compound  space group  system  theory  result
Cu2InSn2(0001) surface  R-3m, No. 166  -  an ML model of the study of adsorption in HSE06 (starting from r2SCAN+rVV10's structures)  HSE06 adsorption energy of CO -0.18 eV
La3NiSi4(10-1) surface  P2_1/m, No. 11  -  ML-DFT-r2SCAN  E_ads(O) from r2SCAN -2.10 eV
Al10V12As3P  Pmmm  (001) surface  an ML model of the study of adsorption in HSE06 (starting from r2SCAN's structures)  E_ads(H) from HSE06 -0.47 eV
Cr7Pt(01-12) surface  R-3m, No. 166  -  an ML model of the study of adsorption in HSE06 (starting from r2SCAN's structures)  E_ads(O) from HSE06 -1.75 eV
Fe5Ti(0001) surface  P-62m, No. 189  -  an ML model of the study of adsorption in HSE06+D4 (starting from r2SCAN's structures)  E_ads(O) from HSE06+D4 -1.69 eV
ClFrO2Se(210) surface  P2_1/m, No. 11  -  ML-RPBE  ΔE_N (RPBE) 2.68 eV
Ir5Nb4(110) surface  I4/mmm, No. 139  -  ML-RPBE  ΔE_H (RPBE) -0.64 eV
Al5CrRu6(010) surface  Cmmm, No. 65  -  an ML model of the study of adsorption in HSE06+D4 (starting from r2SCAN's structures)  E_ads(H) from HSE06+D4 -0.90 eV
LaSnZr2(010) surface  Cmcm, No. 63  -  an ML model of the study of adsorption in HSE06+D4 (starting from r2SCAN's structures)  E_ads(C) from HSE06+D4 2.84 eV
N2ScZr(110) surface  P4/mmm, No. 123  -  an ML model of the study of adsorption in HSE06 (starting from r2SCAN's structures)  HSE06 adsorption energy of OH -1.14 eV
Pd3S2Sb2(100) surface  C2/m, No. 12  -  ML-RPBE  ΔE_H (RPBE) 0.36 eV
Ir3Tc(10-10) surface  P6_3/mmc, No. 194  -  ML-BEEF-vdW, on RPBE's structures  BEEF-vdW adsorption energy of CO -1.80 eV
MgRhPt  Imma  (101) surface  ML-DFT-r2SCAN  E_ads(H) from r2SCAN -0.56 eV
Sc2O3  C2/m  (010) surface  ML-DFT-r2SCAN  OH adsorption energy using the regularized-restored SCAN (r²SCAN) functional 0.52 eV
NbNi2(112) surface  I4/mmm, No. 139  -  ML-DFT-r2SCAN  E_ads(N) from r2SCAN -1.69 eV
HfInIr2(22-1) surface  Cm, No. 8  -  ML-RPBE  ΔE_N (RPBE) -0.34 eV
CuGe10Nb2Ni2Rh8(121) surface  Immm, No. 71  -  an ML model of the study of adsorption in HSE06 (starting from r2SCAN's structures)  E_ads(O) from HSE06 -0.51 eV
As2Se3 (arsenic triselenide)  P-1, No. 2  (010) surface  ML-RPBE  ΔE_H (RPBE) 0.84 eV
Mg5MoPt8Sn2(11-20) surface  P31m, No. 157  -  an ML model of the study of adsorption in HSE06 (starting from r2SCAN's structures)  E_ads(N) from HSE06 -0.37 eV
Bi4Te4Pd5Au15  P4/mmm  (210) surface  ML-DFT-r2SCAN  E_ads(S) from r2SCAN -0.67 eV
ScCuSe  C2/m  (201) surface  an ML model of the study of adsorption in HSE06+D4 (starting from r2SCAN+rVV10's structures)  E_ads(Cl) from HSE06+D4 -1.85 eV
AlBiCdTe(110) surface  Pca2_1, No. 29  -  an ML model of the study of adsorption in HSE06 (starting from r2SCAN's structures)  E_ads(S) from HSE06 -0.26 eV
InPt3(0001) surface  R-3m, No. 166  -  ML-RPBE  ΔE_H (RPBE) -0.40 eV
CsO36Rb7Te16(11-1) surface  C2, No. 5  -  ML-RPBE  ΔE_N (RPBE) 2.38 eV
Sr8As5S  I-4  (102) surface  ML-DFT-r2SCAN  E_ads(H) from r2SCAN -0.48 eV
Ga3Mn2Ru3(001) surface  Pmmm, No. 47  -  ML-RPBE  ΔE_H (RPBE) -0.24 eV
Cu10Ge3Si3(10-10) surface  P-3m1, No. 164  -  ML-DFT-r2SCAN  OH adsorption energy using the regularized-restored SCAN (r²SCAN) functional -0.65 eV
AsIn5P4(001) surface  P2_1, No. 4  -  an ML model of the study of adsorption in HSE06+D4 (starting from r2SCAN+rVV10's structures)  E_ads(S) from HSE06+D4 -0.26 eV
As3Ba4Ge2Se3(001) surface  P2_1, No. 4  -  an ML model of the study of adsorption in HSE06 (starting from r2SCAN's structures)  E_ads(H) from HSE06 0.19 eV
Co2RhSb  P-6m2  (11-22) surface  ML-RPBE  RPBE adsorption energy of CO -1.58 eV
Ag2NaSb(001) surface  C2/m, No. 12  -  ML-RPBE  RPBE adsorption energy of OH 0.04 eV
AlN  Fm-3m  (100) surface  ML-RPBE  ΔE_C (RPBE) 4.49 eV